Estimates for ideal, clean interfaces

| crystal | functional | work of separation [J m⁻²] |
|---|---|---|
| Pa(110) [I4/mmm] covered by YB12(100) [Fm-3m] | ML-predicted r²SCAN+rVV10 | 4.49 |
| SrBi2O4(100) [C2/m] covered by MgSc2S4(110) [Fd-3m] | ML-predicted r²SCAN+rVV10 | 0.53 |